Machine-learning estimates, not calculations

When a pyrite-type PdAs2(110)/hexagonal LaGa2(10-11) junction is calculated with estimated r2SCAN+rVV10, the work of separation W_sep is 2 J/m2.